Machine-learning estimates, not calculations

Pnma NiGe(001) on P63/mmc Ru(0001) by surrogate r2SCAN+rVV10 -> work per unit area to separate the interface into two free surfaces 3.4 J m-2
Fm-3m CsF (110)/P4_2/mnm TiO2 (110) by surrogate r2SCAN+rVV10 -> work per unit area to separate the interface into two free surfaces 0.7 J m-2
I4/mmm ZrAl3 (001)/Fm-3m Pd (111) by surrogate r2SCAN+rVV10 -> work per unit area to separate the interface into two free surfaces 4.8 J m-2
P6_3/mmc V2AlC (10-10)/Cmcm YGe (001) by surrogate r2SCAN+rVV10 -> work per unit area to separate the interface into two free surfaces 1.5 J m-2
P213 CoSi(100) on Fm-3m LiI(110) by surrogate r2SCAN+rVV10 (remark: this method failed a lab check: work of separation) -> work per unit area to separate the interface into two free surfaces 0.5 J m-2
C2/m BaBiO3(010) on F-43m LiAlSi(110) by surrogate r2SCAN+rVV10 -> work per unit area to separate the interface into two free surfaces 2.8 J m-2
P6_3/mmc Cd (10-11)/Fm-3m Co2MnSi (110) by surrogate r2SCAN+rVV10 -> work per unit area to separate the interface into two free surfaces 2.2 J m-2
Pnma Ni2Ge (100)/I4_1md NbAs (103) by surrogate r2SCAN+rVV10 -> work per unit area to separate the interface into two free surfaces 2.3 J m-2
Im-3m Nb(110) on P42/mnm CrO2(100) by surrogate r2SCAN+rVV10 -> work per unit area to separate the interface into two free surfaces 3.7 J m-2
F-43m GaAs (100)/P6_3mc KSnAs (10-10) by surrogate r2SCAN+rVV10 -> work per unit area to separate the interface into two free surfaces 0.7 J m-2
F-43m BP (100)/F-43m ScNiBi (110) by surrogate r2SCAN+rVV10 -> work per unit area to separate the interface into two free surfaces 2.3 J m-2
Fm-3m Ir(111) on P213 CoSi(111) by surrogate r2SCAN+rVV10 -> work per unit area to separate the interface into two free surfaces 4.4 J m-2
Fm-3m Co (110)/F-43m CdTe (110) by surrogate r2SCAN+rVV10 (remark: this method failed a lab check: work of separation) -> work per unit area to separate the interface into two free surfaces 1.5 J m-2
Pbcm PbO(100) on P42/mnm ZnF2(101) by surrogate r2SCAN+rVV10 -> work per unit area to separate the interface into two free surfaces 0.4 J m-2
P2_1/m MoTe2 (001)/P2_1/c ZrO2 (11-1) by surrogate r2SCAN+rVV10 (remark: this method failed a lab check: work of separation) -> work per unit area to separate the interface into two free surfaces 0.5 J m-2
P63/mmc BN(0001) on Pmc21 InGaN2(010) [wurtzite (10-10)] by surrogate r2SCAN+rVV10 -> work per unit area to separate the interface into two free surfaces 0.6 J m-2